Properties predicted by machine learning (not calculations).

Q: What does ML-r2SCAN with HSE06's shift give for non-crystalline Sn33.5Sc9.5O8.6N48.5 (remark: a learned potential made the glass; this method failed a lab check)?
A: The estimated Tauc gap is 1.83 eV.

Q: What does ML-r2SCAN with HSE06's shift give for amorphous B41Al33Si26 oxynitride with 46% N (remark: a learned potential made the glass; this method failed a lab check)?
A: The estimated Tauc gap is 5.07 eV.

Q: What does ML-r2SCAN with HSE06's shift give for non-crystalline Si-Se-Ge (22 at.% Se and 14 at.% Ge, balance Si) (remark: a learned potential made the glass; this method failed a lab check)?
A: The estimated Tauc gap is 1.24 eV.

Task: estimate the ML-r2SCAN with HSE06's shift result for non-crystalline Si-Ca-P-Al-O (cation ratio Si:Ca:P:Al = 60:17:15:8) (remark: a learned potential made the glass; this method failed a lab check).
Answer: estimated Tauc gap 7.13 eV

Q: What does ML-r2SCAN with HSE06's shift give for non-crystalline Sc-B-Si-Ca-O (cation ratio Sc:B:Si:Ca = 72:14:11:3) (remark: a learned potential made the glass; this method failed a lab check)?
A: The estimated Tauc gap is 5.65 eV.

Task: estimate the ML-r2SCAN with HSE06's shift result for amorphous Si74B15Zr11 oxynitride with 35% N (remark: a learned potential made the glass; this method failed a lab check).
Answer: estimated Tauc gap 4.18 eV

Q: What does ML-r2SCAN with HSE06's shift give for non-crystalline Ge-Se-S-Te (18 at.% Se, 17 at.% S and 12 at.% Te, balance Ge) (remark: a learned potential made the glass; this method failed a lab check)?
A: The estimated Tauc gap is 0.59 eV.

Task: estimate the ML-r2SCAN with HSE06's shift result for amorphous Ag49Se51 (remark: a learned potential made the glass; this method failed a lab check).
Answer: estimated Tauc gap 1.02 eV

Task: estimate the ML-r2SCAN with HSE06's shift result for non-crystalline Si-Al-Ca-O (cation ratio Si:Al:Ca = 46:32:22) (remark: a learned potential made the glass; this method failed a lab check).
Answer: estimated Tauc gap 6.46 eV

Task: estimate the ML-r2SCAN with HSE06's shift result for amorphous Si65Bi35 oxide (remark: a learned potential made the glass; this method failed a lab check).
Answer: estimated Tauc gap 4.41 eV

Q: What does ML-r2SCAN with HSE06's shift give for non-crystalline Hf-Ti-Sr-O (cation ratio Hf:Ti:Sr = 53:34:13) (remark: a learned potential made the glass; this method failed a lab check)?
A: The estimated Tauc gap is 4.39 eV.

Q: What does ML-r2SCAN with HSE06's shift give for non-crystalline Se-Ge-In-Sb (23 at.% Ge, 14 at.% In and 9 at.% Sb, balance Se) (remark: a learned potential made the glass; this method failed a lab check)?
A: The estimated Tauc gap is 0.95 eV.

Q: What does ML-r2SCAN with HSE06's shift give for amorphous Zr46Bi24La19Zn11 oxide (remark: a learned potential made the glass; this method failed a lab check)?
A: The estimated Tauc gap is 3.83 eV.

Task: estimate the ML-r2SCAN with HSE06's shift result for non-crystalline Al-Y-Nb-La-O (cation ratio Al:Y:Nb:La = 37:31:25:7) (remark: a learned potential made the glass; this method failed a lab check).
Answer: estimated Tauc gap 4.61 eV

Q: What does ML-r2SCAN with HSE06's shift give for non-crystalline Hf-Si-Sc-O (cation ratio Hf:Si:Sc = 60:31:9) (remark: a learned potential made the glass; this method failed a lab check)?
A: The estimated Tauc gap is 5.77 eV.

Task: estimate the ML-r2SCAN with HSE06's shift result for non-crystalline (Sc0.95La0.05)2O3 (remark: a learned potential made the glass; this method failed a lab check).
Answer: estimated Tauc gap 5.37 eV

Q: What does ML-r2SCAN with HSE06's shift give for amorphous Si76Y13Ge11 oxide (remark: a learned potential made the glass; this method failed a lab check)?
A: The estimated Tauc gap is 6.27 eV.

Q: What does ML-r2SCAN with HSE06's shift give for non-crystalline La-Ba-O (cation ratio La:Ba = 74:26) (remark: a learned potential made the glass; this method failed a lab check)?
A: The estimated Tauc gap is 4.51 eV.

Task: estimate the ML-r2SCAN with HSE06's shift result for non-crystalline Si-Sb-As (34 at.% Sb and 32 at.% As, balance Si) (remark: a learned potential made the glass; this method failed a lab check).
Answer: estimated Tauc gap 0.58 eV

Task: estimate the ML-r2SCAN with HSE06's shift result for non-crystalline Si23.6Al10Ba5O49.7N11.7 (remark: a learned potential made the glass; this method failed a lab check).
Answer: estimated Tauc gap 5.58 eV

Task: estimate the ML-r2SCAN with HSE06's shift result for amorphous As48Sc16S18Te18 (remark: a learned potential made the glass; this method failed a lab check).
Answer: estimated Tauc gap 1.14 eV

Task: estimate the ML-r2SCAN with HSE06's shift result for non-crystalline Se-Te-Ge (33 at.% Te and 15 at.% Ge, balance Se) (remark: a learned potential made the glass; this method failed a lab check).
Answer: estimated Tauc gap 1.07 eV

Q: What does ML-r2SCAN with HSE06's shift give for amorphous In9Mg12Te50S29 (remark: a learned potential made the glass; this method failed a lab check)?
A: The estimated Tauc gap is 0.85 eV.

Task: estimate the ML-r2SCAN with HSE06's shift result for non-crystalline Si29.8Ti8.4O32.8N29.1 (remark: a learned potential made the glass; this method failed a lab check).
Answer: estimated Tauc gap 3.49 eV

Q: What does ML-r2SCAN with HSE06's shift give for non-crystalline Al13Si11Nb10.3O62.4N3.3 (remark: a learned potential made the glass; this method failed a lab check)?
A: The estimated Tauc gap is 4.33 eV.

Q: What does ML-r2SCAN with HSE06's shift give for non-crystalline Hf20Al19.2O44.3N16.4 (remark: a learned potential made the glass; this method failed a lab check)?
A: The estimated Tauc gap is 4.08 eV.

Task: estimate the ML-r2SCAN with HSE06's shift result for amorphous As25Sb33Se42 (remark: a learned potential made the glass; this method failed a lab check).
Answer: estimated Tauc gap 0.95 eV

Q: What does ML-r2SCAN with HSE06's shift give for non-crystalline Se-Ge-Te (13 at.% Ge and 13 at.% Te, balance Se) (remark: a learned potential made the glass; this method failed a lab check)?
A: The estimated Tauc gap is 1.31 eV.

Task: estimate the ML-r2SCAN with HSE06's shift result for non-crystalline Al-P-O (cation ratio Al:P = 76:24) (remark: a learned potential made the glass; this method failed a lab check).
Answer: estimated Tauc gap 6.30 eV

Q: What does ML-r2SCAN with HSE06's shift give for non-crystalline Se-Mg-As-Ag (16 at.% Mg, 13 at.% As and 3 at.% Ag, balance Se) (remark: a learned potential made the glass; this method failed a lab check)?
A: The estimated Tauc gap is 1.59 eV.

Task: estimate the ML-r2SCAN with HSE06's shift result for non-crystalline Hf-Al-Mg-O (cation ratio Hf:Al:Mg = 82:11:7) (remark: a learned potential made the glass; this method failed a lab check).
Answer: estimated Tauc gap 5.55 eV

Task: estimate the ML-r2SCAN with HSE06's shift result for amorphous Mo82Sc18 oxide (remark: a learned potential made the glass; this method failed a lab check).
Answer: estimated Tauc gap 4.04 eV